Surrogate-model predictions

[ML-estimated r2SCAN+rVV10] R-3m Bi(0001) on R-3m KNdS2(10-11) (remark: this method failed a lab check: work of separation): work of separation = 0.25 J/m²
[ML-estimated r2SCAN+rVV10] film of R-3m As(0001) on P4/mmm NbIr(110): work of separation = 2.74 J/m²
[ML-estimated r2SCAN+rVV10] Fd-3m LaRu2(100) on Pm-3m CoGa(110): work of separation = 3.15 J/m²
[ML-estimated r2SCAN+rVV10] film of C2/m ZnV2O6(001) on Pmn21 Ag3AsS4(010): work of separation = 0.4 J/m²
[ML-estimated r2SCAN+rVV10] Ag(111) on a wolframite-type ZnWO4(010) substrate (remark: this method failed a lab check: a work of adhesion's change between two substrates): work of separation = 0.62 J/m²
[ML-estimated r2SCAN+rVV10] film of P42/mcm AgTaF6(001) on Fm-3m SnTe(100): work of separation = 0.51 J/m²
[ML-estimated r2SCAN+rVV10] film of Cmcm LaRh(001) on Cmcm ZrSi2(021): work of separation = 2.7 J/m²
[ML-estimated r2SCAN+rVV10] film of P21/m ZrS3(001) on P-4m2 AlInP2(100) [zincblende (110)]: work of separation = 0.26 J/m²